- hafnium aluminum arsenide Hf2AlAs (space group P6_3/mmc, #194), (0001) surface plane: an ML model of the study of adsorption in HSE06+D4 (starting from r2SCAN's structures) HSE06+D4 adsorption energy of carbon 0.92 eV
- Si0.72Ta0.28O1.11N0.68 glass: ML-DFT (r2SCAN) (remark: a learned potential made the glass) static dielectric constant ε_0 8.9
- bismuth copper molybdenum nitride BiCuMo2N8 (space group P2/c, #13): ML-hybrid DFT (HSE06) predicted band gap E_g 0.66 eV
- CN3Ta4 (space group Pm-3m, #221), (111) surface plane: ML-DFT (r2SCAN) γ_surf 1.68 J m-2